A fitted model's guesses for real and hypothetical materials (not simulated directly):

When LiTl2SnIBr6 (space group P1) is calculated with ML-r²SCAN and r²SCAN+rVV10, the static k value is 13.